Within ML-r²SCAN, Zr₃C₂Cl₂ (P6₃mc, No. 186) is found to have a ΔE_f of -1.52 eV per atom.
C₁₄H₁₂CdN₈S₂ (P1̄, No. 2) was studied in ML-r²SCAN+rVV10, where its estimated band gap E_g equals 2.68 eV.
Ag(111) on MgGa2O4(001) (spinel structure) was studied in ML-r²SCAN+rVV10 (remark: this method failed a lab check), where its work of separation equals 0.71 J/m².
Within ML-r²SCAN+D3, amorphous As34S48Sb18 (remark: a learned potential made the glass) is found to have an estimated energy gap excluding band tails of 1.74 eV.
monolayer HfSe2 on Pt(111) was studied in ML-r²SCAN+rVV10, where its unrelaxed work of separation W_sep equals 1.07 J/m².
The (1 0 1̄) surface of Al₃O₄(OH) (C2, No. 5) (from the bulk band edges) was studied in ML-HSE06, where its ionization potential (IP) equals 7.98 eV.
Within an ML model of a dielectric-dependent hybrid+SOC, the junction between AgSbO₃ and LaLuO₃, coherently strained to (001)-oriented NdScO₃ (remark: this method failed a lab check) is found to have a band offset CBM(LaLuO₃) − CBM(AgSbO₃) of 3.95 eV.
CoGa on a-ZrO₂ was studied in ML-r²SCAN (remark: a learned potential made the glass), where its unrelaxed work of separation equals 1.01 J/m².
Tb₆Tl₅Fe₅O₂₄ (P2₁/m, No. 11) was studied in ML-r²SCAN+U, where its K_0 equals 157 GPa.
the junction between Zn₀.₃₁₂₅Cd₀.₂₅Mg₀.₄₃₇₅S and AlₓGa₁₋ₓAs (x = 0.875), coherently strained to (001)-oriented GaAs was studied in ML-HSE06+SOC (remark: this method failed a lab check), where its band offset VBM(Zn₀.₃₁₂₅Cd₀.₂₅Mg₀.₄₃₇₅S) − VBM(Al₀.₈₇₅Ga₀.₁₂₅As) equals -1.57 eV.
Ba0.5Pb0.5Hf0.75Sn0.25O3/KTaO3 on SrHfO3(001) was studied in an ML model of a dielectric-dependent hybrid+SOC (remark: this method failed a lab check), where its band offset VBM(Ba₀.₅Pb₀.₅Hf₀.₇₅Sn₀.₂₅O₃) − VBM(KTaO₃) equals 0.30 eV.
Ti₈Mg₄C₃N (F4̄3m, No. 216) was studied in ML-r²SCAN, where its intraband plasma frequency equals 1.90 eV.